Estimates for ideal, clean interfaces

ML-r2SCAN+rVV10 predicts that Chevrel-phase Mo₃Te₄(11-20) on a body-centered tetragonal In(001) substrate has a work per unit area to separate the interface into two free surfaces of 0.99 J/m^2.

ML-r2SCAN+rVV10 predicts that fluorite-type PtIn₂(110) on a D022 NbGa₃(001) substrate has a work per unit area to separate the interface into two free surfaces of 2.2 J/m^2.

ML-r2SCAN+rVV10 gives cubic AuZn(110) on a hexagonal BeO(11-20) substrate (remark: this method failed a lab check: work of separation) a work per unit area to separate the interface into two free surfaces of 0.55 J/m^2.

ML-r2SCAN+rVV10 predicts that cubic BaSnO₃(100) on a cuprite Cu₂O(110) substrate has a work per unit area to separate the interface into two free surfaces of 1.86 J/m^2.

ML-r2SCAN+rVV10 gives Pb(001) on TiO2(110) (brookite structure) (remark: this method failed a lab check: a work of adhesion's change between two substrates) a reversible work per unit area to separate the interface into two free surfaces of 0.45 J/m^2.

ML-r2SCAN+rVV10 gives cubic Sc₃InN(100) on a hexagonal La(0001) substrate a work per unit area to separate the interface into two free surfaces of 2.05 J/m^2.

ML-r2SCAN+rVV10 predicts that CsCl-type NdZn(100) on a cubic Si(100) substrate (remark: this method failed a lab check: work of separation) has a work per unit area to separate the interface into two free surfaces of 2.59 J/m^2.

ML-r2SCAN+rVV10 predicts that orthorhombic YF₃(010) on a rhombohedral LiRhO₂(0001) substrate has a work per unit area to separate the interface into two free surfaces of 0.38 J/m^2.

ML-r2SCAN+rVV10 predicts that cubic ZnSe(110) on a cubic InP(100) substrate has a work per unit area to separate the interface into two free surfaces of 0.69 J/m^2.

ML-r2SCAN+rVV10 predicts that cubic SrO(100) on a SiO₂(100) (I-42d) substrate has a work per unit area to separate the interface into two free surfaces of 0.7 J/m^2.

ML-r2SCAN+rVV10 gives orthorhombic Cu₂SnTe₃(010) on an orthorhombic PtGe(101) substrate a work per unit area to separate the interface into two free surfaces of 1.07 J/m^2.

ML-r2SCAN+rVV10 gives hexagonal NbSi₂(0001) on a rhombohedral Ca₂PI(0001) substrate (remark: this method failed a lab check: work of separation) a work per unit area to separate the interface into two free surfaces of 0.48 J/m^2.

ML-r2SCAN+rVV10 gives P63/mmc Ti2AlC(0001) on P-31m Ta2N(0001) a work per unit area to separate the interface into two free surfaces of 6.36 J/m^2.

ML-r2SCAN+rVV10 gives Pb(001) on HfC(001) (rock salt structure) (remark: this method has passed no lab check, and failed one on pairs that react) a reversible work per unit area to separate the interface into two free surfaces of 1.05 J/m^2.

ML-r2SCAN+rVV10 predicts that perovskite Ti₃AlC(100) on an InSe(0001) (P-6m2) substrate (remark: this method failed a lab check: work of separation) has a work per unit area to separate the interface into two free surfaces of 1.6 J/m^2.

ML-r2SCAN+rVV10 gives tetragonal TiAl(110) on a tetragonal W₂B(211) substrate a work per unit area to separate the interface into two free surfaces of 4.39 J/m^2.